{"compound": "Ag₂HgSiTe₄", "space_group": "Pmn2₁", "system": "(010) surface plane, from the bulk band edges", "method": "ML-r2SCAN+rVV10", "ionization potential [eV]": 4.92}
{"compound": "stack of two YCl₂ monolayers", "method": "ML-r2SCAN+rVV10", "remark": "this method failed a lab check", "separation work [J m-2]": 0.189}